| formula | theory | remark | valence band step from the second layer to the first layer [eV] |
|---|---|---|---|
| MgS₀.₁₈₇₅Se₀.₈₁₂₅/In₀.₆₈₇₅Al₀.₃₁₂₅As₀.₅₆₂₅P₀.₄₃₇₅ interface, pseudomorphic on InP(001) | ML-HSE06 with spin–orbit coupling | this method failed a lab check | -1.60 |